ML-r2SCAN+rVV10 with HSE06 band edges gives a cubic Co2MnSi(110) contact on monoclinic HfSe3(001) (remark: this method failed a lab check) an n-type barrier height of 0.09 eV.
ML-r2SCAN+rVV10 with HSE06 band edges gives a hexagonal PtSb(10-11) contact on monoclinic LaTaO4(100) (remark: this method failed a lab check) an n-type barrier height of 1.54 eV.
ML-r2SCAN+rVV10 with HSE06 band edges gives a fcc Al(111) contact on tetragonal PdSe(001) (remark: this method failed a lab check) an n-type barrier height of 0.14 eV.
ML-r2SCAN+rVV10 with HSE06 band edges predicts that a tetragonal Ti5Si4(100) contact on cubic ZnS(110) (remark: this method failed a lab check) has an n-type barrier height of 1.25 eV.
ML-r2SCAN+rVV10 with HSE06 band edges predicts that a cubic CoAl(110) contact on monoclinic HfZrO4(001) [ferroelectric hafnia (100)] (remark: this method failed a lab check) has an n-type barrier height of 1.57 eV.
ML-r2SCAN+rVV10 with HSE06 band edges predicts that a cubic Cu3Au(111) contact on trigonal Pr2O2Se(0001) (remark: this method failed a lab check; 4f levels left out) has an n-type barrier height of 1.52 eV.
ML-r2SCAN+rVV10 with HSE06 band edges gives a tetragonal TiAl3(101) contact on monoclinic HfZrO4(001) [ferroelectric hafnia (100)] (remark: this method failed a lab check) an n-type barrier height of 1.22 eV.
ML-r2SCAN+rVV10 with HSE06 band edges predicts that Im-3m Nb(100) on F-43m ZnS(100), fit 2 (remark: this method failed a lab check) has an n-type barrier height of 1.51 eV.
ML-r2SCAN+rVV10 with HSE06 band edges gives a cubic FeCo(110) contact on tetragonal MnF2(100) (remark: this method failed a lab check) an n-type barrier height of 2.70 eV.
ML-r2SCAN+rVV10 with HSE06 band edges predicts that a C15 HfMo2(111) contact on tetragonal AgInSe2(103) (remark: this method failed a lab check) has an n-type barrier height of -0.07 eV.
ML-r2SCAN+rVV10 with HSE06 band edges gives an orthorhombic BaAg2(011) contact on tetragonal BaHI(001) (remark: this method failed a lab check) an n-type barrier height of 0.38 eV.
ML-r2SCAN+rVV10 with HSE06 band edges predicts that Immm Ti3B4(001) on P-3m1 Sm2O2Se(01-11) (remark: this method failed a lab check; 4f levels left out) has an n-type barrier height of 0.44 eV.
ML-r2SCAN+rVV10 with HSE06 band edges gives a hexagonal NbN(10-10) contact on rhombohedral GaF3(0001), coincidence cell 2 (remark: this method failed a lab check) an n-type barrier height of 2.26 eV.
ML-r2SCAN+rVV10 with HSE06 band edges gives a tetragonal HfSiS(001) contact on rhombohedral BaSiF6(11-20) (remark: this method failed a lab check) an n-type barrier height of 4.22 eV.
ML-r2SCAN+rVV10 with HSE06 band edges predicts that a cubic TiC(100) contact on hexagonal BN(0001) (remark: this method failed a lab check) has an n-type barrier height of 3.08 eV.
ML-r2SCAN+rVV10 with HSE06 band edges predicts that a fcc Au(111) contact on cubic Sc4C3(100) (remark: this method failed a lab check) has an n-type barrier height of 0.94 eV.
ML-r2SCAN+rVV10 with HSE06 band edges predicts that an orthorhombic LaRh(010) contact on skutterudite CoSb3(110) (remark: this method failed a lab check) has an n-type barrier height of 0.68 eV.
ML-r2SCAN+rVV10 with HSE06 band edges predicts that Fm-3m ZrB12(111) on Pnma P2O5(100) (remark: this method failed a lab check) has an n-type barrier height of 1.61 eV.
ML-r2SCAN+rVV10 with HSE06 band edges gives a hexagonal Nd(0001) contact on sillenite Bi12SiO20(100) (remark: this method failed a lab check; 4f levels left out) an n-type barrier height of 0.51 eV.
ML-r2SCAN+rVV10 with HSE06 band edges predicts that an orthorhombic Ru2Si(100) contact on cubic SrTiO3(110) (remark: this method failed a lab check) has an n-type barrier height of 0.25 eV.
ML-r2SCAN+rVV10 with HSE06 band edges predicts that a bcc Nb(110) contact on CuBN2(101) (I-42d) (remark: this method failed a lab check) has an n-type barrier height of 0.88 eV.
ML-r2SCAN+rVV10 with HSE06 band edges gives a cubic RuAl(100) contact on cubic Y3Al5O12(110) (remark: this method failed a lab check) an n-type barrier height of 2.36 eV.
ML-r2SCAN+rVV10 with HSE06 band edges predicts that a 413 MAX phase AlTi4N3(0001) contact on tetragonal SrWO4(001), coincidence cell 2 (remark: this method failed a lab check) has an n-type barrier height of 0.91 eV.
ML-r2SCAN+rVV10 with HSE06 band edges predicts that P-3m1 TiTe2(0001) on C2/c MgGeO3(11-1) (remark: this method failed a lab check) has an n-type barrier height of 1.85 eV.
ML-r2SCAN+rVV10 with HSE06 band edges gives a tetragonal NbP(001) contact on trigonal CaZn2As2(0001) (remark: this method failed a lab check) an n-type barrier height of 0.67 eV.
ML-r2SCAN+rVV10 with HSE06 band edges gives a cubic ScB12(100) contact on rhombohedral Ba2BiSbO6(11-20) (remark: this method failed a lab check) an n-type barrier height of 0.88 eV.
ML-r2SCAN+rVV10 with HSE06 band edges gives a tetragonal NbAs(001) contact on tetragonal GeO2(110), coincidence cell 2 (remark: this method failed a lab check) an n-type barrier height of 0.33 eV.
ML-r2SCAN+rVV10 with HSE06 band edges predicts that P42/mnm Ti2N(110) on P42/nmc ZrO2(101), fit 3 (remark: this method failed a lab check) has an n-type barrier height of 1.06 eV.
ML-r2SCAN+rVV10 with HSE06 band edges predicts that Imma BaAg2(011) on P63/mmc WSe2(0001) (remark: this method failed a lab check) has an n-type barrier height of 0.33 eV.
ML-r2SCAN+rVV10 with HSE06 band edges gives a C49 ZrSi2(010) contact on trigonal MgAl2C2(10-11), coincidence cell 2 (remark: this method failed a lab check) an n-type barrier height of 1.42 eV.
ML-r2SCAN+rVV10 with HSE06 band edges predicts that Fm-3m ThSe(100) on Fm-3m MgS(100) (remark: this method failed a lab check) has an n-type barrier height of 0.48 eV.
ML-r2SCAN+rVV10 with HSE06 band edges predicts that a hexagonal Ho(10-10) contact on trigonal GaAsO4(0001), coincidence cell 3 (remark: this method failed a lab check; 4f levels left out) has an n-type barrier height of 0.36 eV.